compound  functional  remark  static relative permittivity
amorphous Si74Mg17B9 oxide  ML-r²SCAN  a learned potential made the glass  4.65
amorphous 71.5SrO–11.7Sc2O3–16.8TeO2 (mol%)  ML-r²SCAN  a learned potential made the glass  14.2